Machine-learning estimates, not calculations

AlAs (100) [F-43m] grown on Ba2SnO4 (001) [I4/mmm] was studied in ML-predicted r2SCAN+rVV10, where its ideal work of separation equals 1.4 J/m^2.